formula, space group, case, theory, remark, charge-state transition level (-/0) referenced to the VBM [eV]
magnesium germanium nitride, I4̄2d, C_N center, ML-r²SCAN with HSE06 band edges, further charges may be stable, 2.06
BaF2, Pnma, O on F's site, ML-HSE06, further charges may be stable, 4.29
Pd3Sn7O20, Cmmm, Cr on Pd's site, ML-HSE06, further charges may be stable, 1.38
RuAsP, P212121, P vacancy, ML-HSE06, further charges may be stable, 0.65
GaAlF₆, P312, Fᵢ center, ML-HSE06, further charges may be stable, 3.85
RhGeSe₃, R3̄, N_Se center, ML-r²SCAN+rVV10 with HSE06 band edges, further charges may be stable, 0.48
Cu₂BeSiTe₄, I4̄2m, Al_Si center, ML-HSE06, further charges may be stable, 0.04
MoSeS, P63mc, N on Se's site, ML-r²SCAN+rVV10 with HSE06 band edges, further charges may be stable, 0.21
C₅H₉NO₅Rh, P1̄, Bi_H center, ML-HSE06, further charges may be stable, 2.94
scandium oxysulfide, P6₃/mmc, N_S center, ML-r²SCAN with HSE06 band edges, further charges may be stable, 1.06
Na₃AgO₂, Ibam, Hf_Na center, ML-r²SCAN with HSE06 band edges, further charges may be stable, 2.28
InSiP₃, Pnma, S_P center, ML-r²SCAN with HSE06 band edges, further charges may be stable, 0.55